# Neural-network predictions for possibly hypothetical materials (not simulated directly)

Ca3Ga9Zn2 (space group Immm) / ML-r2SCAN / lowest plasmon 13.3 eV